Estimates for ideal, clean interfaces

Formula; Functional; Remark; Result
P6₃mc BeO(112̄0) covered by P4/mbm Mo₃B₂(110); estimated r²SCAN+rVV10; this method failed a lab check: work of separation; separation work 1.47 J m-2
Pm3̄m Ca₃PN(100) covered by Im3̄m Ta(110); estimated r²SCAN+rVV10; this method failed a lab check: work of separation; separation work 1.91 J m-2
P6/mmm YCu5(10-10) on P42/mnm MnF2(101); estimated r²SCAN+rVV10; this method failed a lab check: work of separation; separation work 1.8 J m-2
Pnma SrCaSn(100) covered by P6/mmm SrPd₅(0001); estimated r²SCAN+rVV10; this method failed a lab check: work of separation; separation work 2.54 J m-2
Ta-terminated Ta₂N(101̄1) (ε-Fe2N structure) covered by AgMg(110); estimated r²SCAN+rVV10; this method has passed no lab check, and failed one on pairs that react; ideal work of separation (W_sep) 2.95 J m-2
I4/mmm Sr₂ZnN₂(001) covered by P6₃/mcm Hf₅Ge₃(101̄0); estimated r²SCAN+rVV10; this method failed a lab check: work of separation; separation work 1.77 J m-2
Im-3m Li(100) on Pnma Sr3GeO(100); estimated r²SCAN+rVV10; this method failed a lab check: work of separation; separation work 0.88 J m-2
Fm3̄m Xe(110) covered by Pnma GeS(100); estimated r²SCAN+rVV10; -; separation work 0.16 J m-2
P4₂/mnm MnO₂(110) covered by C2 BaTi₂O₅(001); estimated r²SCAN+rVV10; -; separation work 0.75 J m-2
P-3m1 Sb2Te(0001) on I4/mmm NbGa3(112); estimated r²SCAN+rVV10; -; separation work 1.03 J m-2
P4/mmm FePt(100) covered by Pm3̄m NbO(100); estimated r²SCAN+rVV10; -; separation work 4.07 J m-2
Fm3̄m Ar(111) covered by Fm3̄m PbS(111); estimated r²SCAN+rVV10; -; separation work 0.13 J m-2